Machine-learning estimates, not calculations

Al(001) on Sn-ended Zr2SnC(0001) (211 MAX structure); ML-estimated r2SCAN+rVV10 (remark: this method has passed no lab check, and failed one on pairs that react); work of separation: 2 J/m²
PaAs (100) (Fm-3m) covered by YSi2 (10-11) (P6/mmm); ML-estimated r2SCAN+rVV10; work of separation: 1.41 J/m²